1. monoclinic KRbBr2 (P2_1/c, No. 14): ML-r2SCAN+rVV10 and r2SCAN total infrared intensity 225 km/mol
2. monoclinic Ca2ZrO4 (C2/m, No. 12): ML-r2SCAN total infrared intensity 6120 km/mol
3. triclinic Ba4Al3Ga2N3O7 (P-1, No. 2): ML-r2SCAN total infrared intensity 14727 km/mol
4. BiScF6 (R-3): ML-r2SCAN total infrared intensity 3987 km/mol
5. tetragonal BaHfNb2O8 (I-4m2, No. 119): ML-r2SCAN total infrared intensity 12747 km/mol
6. monoclinic Nd2SiO5 (P2_1/c, No. 14): ML-r2SCAN total infrared intensity 6387 km/mol
7. monoclinic Ba4Li8Se7S (C2, No. 5): ML-r2SCAN and HSE06 total infrared intensity 5703 km/mol
8. Y2(SiN2)3 (R-3c): ML-r2SCAN total infrared intensity 16331 km/mol